ML estimates for possibly hypothetical materials (not calculations)

## Mg4Ni3Zn (space group P3112, no. 151)
ML-r²SCAN results
plasma frequency ωp: 4.56 eV

## ReC4O4Cl (space group P21/c, no. 14)
ML-r²SCAN results
low-frequency dielectric constant: 4.38

## weberite-type Na2MgGaF7
ML-r²SCAN results
electron effective mass m*: 0.59 m₀

## a-Lu0.62Te0.38O1.69
ML-r2SCAN+rVV10 results
remark: a learned potential made the glass
energy of formation from the elements: -2.70 eV per atom